Machine-learning estimates for real and hypothetical materials

We ran ML-r2SCAN+rVV10 on KHf2Nb9In3S22 [I-4] and found that its vibrational Helmholtz free energy at 1000 K is -319 meV per atom. We ran ML-r2SCAN on O2Sc [Pna21] (at T = 300 K) and found that its specific-heat-weighted anharmonic phonon linewidth in percent of frequency is 1.40.